Estimates, from a fitted model

# ML-estimated energy gap [electronvolts]; ML-estimated static dielectric constant; ML-estimated room-temperature thermal conductivity [W/mK]
RbAu0.97Yb0.03Cl4 | 2.26 5.1 0.74
H₆CoN₂I₂ | 2.68 5.8 1.55
Cs₂VAgTe₄ | 0.90 9.1 0.54
monoclinic CuIn₀.₀₂Sn₁.₉₈S₂N₂ [C2/m, monoclinic] | 0.82 17.2 3.51
Sc₃Si₂.₈₈Mn₀.₁₂S₁₀F | 2.45 10.5 1.96
BaMgTeF | 2.39 12.0 2.03
K₂Cd₃H₂I₈O | 3.46 7.6 0.480
NiAsSe₂ | 0.73 19.4 3.68
rhombohedral Sr₃Ga₄O₉ [R3, rhombohedral] | 4.56 10.4 3.32
Sr₃TmRhO₆ | 2.52 12.7 1.76
Cd₀.₅Mg₀.₅Te | 2.37 8.7 2.53
Al₀.₀₉Ga₀.₉₁P | 2.28 11.0 29.4
YMnAgSe₃ | 1.72 15.3 0.95
Sr₂WS₅ | 2.16 15.7 1.26
Ba₃In₀.₅Fe₁.₅MoO₉ | 1.75 32.0 2.65
Zn₀.₁Mn₂.₉O₄ | 2.18 12.6 4.40